Surrogate-model predictions

Zr(0001) grown on HoTl(100) was studied in ML-predicted r2SCAN+rVV10, where its work of separation (WoS) equals 2.91 J/m².

Within ML-predicted r2SCAN+rVV10, Li2O(111) covered by Al(001) (remark: this method failed a lab check: a work of adhesion's change between two substrates) is found to have an interfacial cleavage energy of 0.45 J/m².

SrMg2Bi2(10-11) grown on cubic C(111) was studied in ML-predicted r2SCAN+rVV10, where its work of separation (WoS) equals 1.48 J/m².

ScSb(100) grown on Cu2GeTe3(121) was studied in ML-predicted r2SCAN+rVV10, where its work of separation (WoS) equals 0.66 J/m².

RbNdSe2(0001) grown on Sb2Te2Se(0001) was studied in ML-predicted r2SCAN+rVV10, where its work of separation (WoS) equals 0.33 J/m².

TiB2(10-12) grown on Cr(110) was studied in ML-predicted r2SCAN+rVV10, where its work of separation (WoS) equals 5.15 J/m².

Within ML-predicted r2SCAN+rVV10, AlAs(111)A grown on TlBiTe2(0001) is found to have a work of separation (WoS) of 0.42 J/m².

NiSi(111) grown on Nd2O3(01-11) was studied in ML-predicted r2SCAN+rVV10 (remark: this method failed a lab check: work of separation), where its work of separation (WoS) equals 1.53 J/m².

K2Pt(111) grown on Sr3Ti2O7(001) was studied in ML-predicted r2SCAN+rVV10, where its work of separation (WoS) equals 0.43 J/m².

Rh2P(100) grown on NaMgF3(101) was studied in ML-predicted r2SCAN+rVV10 (remark: this method failed a lab check: work of separation), where its work of separation (WoS) equals 0.92 J/m².

LaPt2(111) grown on tetragonal BaTiO3(100) was studied in ML-predicted r2SCAN+rVV10 (remark: this method failed a lab check: work of separation), where its work of separation (WoS) equals 2.68 J/m².

corundum-structured Al2O3(11−20) covered by CoAl(110) was studied in ML-predicted r2SCAN+rVV10 (remark: this method failed a lab check: a work of adhesion's change between two substrates), where its interfacial cleavage energy equals 1.77 J/m².

RbSmO2(0001) grown on TlI(001) was studied in ML-predicted r2SCAN+rVV10, where its work of separation (WoS) equals 0.25 J/m².

K(110) grown on Re(10-11) was studied in ML-predicted r2SCAN+rVV10, where its work of separation (WoS) equals 1.2 J/m².

SrHg(111) grown on Ba2ZnN2(001) was studied in ML-predicted r2SCAN+rVV10 (remark: this method failed a lab check: work of separation), where its work of separation (WoS) equals 0.85 J/m².

Fddd TiSi2(001) on P42/ncm AuBr(001) was studied in ML-predicted r2SCAN+rVV10 (remark: this method failed a lab check: work of separation), where its work of separation (WoS) equals 0.68 J/m².